Machine-learning estimates, not calculations

surrogate HSE06 gives one Ni atom in an interstitial position as a nearest neighbour of a single Al atom replacing Ga in β-Ga2O3 a binding energy at E_F = the conduction band's bottom of 0.05 eV.
ML-predicted HSE06 predicts that Fe at a Zr site next to Sn in place of one Zr atom in monoclinic ZrO2 [P21/c] has a binding energy, neutral complex from neutral partners of 0.1 eV.
ML-predicted r2SCAN predicts that P_Se–V_Se pair in the +3 charge state in ZnSe (zinc-blende) has a migration barrier of 1.43 eV.
ML-HSE06 gives a complex of a single O atom replacing N and one Mn atom in an interstitial position at nearest-neighbour separation in sinoite (Si2N2O) (remark: shallow levels aren't counted) a +3/+2 level, VBM-referenced of 0.83 eV.
ML-estimated HSE06 predicts that the O_Al substitutional defect directly beside substitutional C on the O site in α-Al2O3 (remark: shallow levels aren't counted) has a ε(-3/-5) − E_V of 6.47 eV.
surrogate HSE06 predicts that Cl substituting for O paired with a missing Ti atom in anatase (TiO2) has a pair binding energy at total charge +1 of 1.69 eV.
ML-estimated HSE06 predicts that substitutional In on the Si sublattice next to P on the Zr site in ZrSiO4 [I41/amd] has a fixed-charge binding energy for In_Si(0) + P_Zr(+1) → In_Si–P_Zr(+1) of 1 eV.
ML-HSE06 predicts that the P_Si-Zn_Si complex in α-quartz SiO2 has a binding energy (positive if they attract) (Fermi level at mid-gap) of 2.47 eV.
ML-estimated HSE06 gives N substituting for O in the first coordination shell of Ga substituting for O in cuprite Cu2O (remark: shallow levels aren't counted) a +2/0 level, VBM-referenced of 0.75 eV.
estimated HSE06 gives W on Ga's site next to a vacancy of P in zinc-blende GaP a reaction energy gain for W_Ga(+2) + v_P(+1) → W_Ga–v_P(+3) of -0.06 eV.
ML-estimated HSE06 predicts that Mg at a Si site paired with Si in place of one C atom in 4H-SiC [P63mc] has a reaction energy gain for Mg_Si(-2) + Si_C(0) → Mg_Si–Si_C(-2) of -0.3 eV.
ML-HSE06 gives the Ga_Ge-Zn_Ge pair in rutile GeO2 [P42/mnm] a defect-pair binding energy for Ga_Ge(-1) + Zn_Ge(0) → Ga_Ge–Zn_Ge(-1) of 0.28 eV.